Rough figures, taken from calculations and perturbed at random

formula  case  method  result
α-Al2O3  single Mg atom replacing Al adjacent to Mg on the Al sublattice  approximate HSE06  neutral binding energy 0.25 eV
monoclinic HfO2  Si-on-Hf substitution and the Sc_Hf substitutional defect side by side  approximate HSE06  CBM-referenced depth of ε(-1/-2) 0.39 eV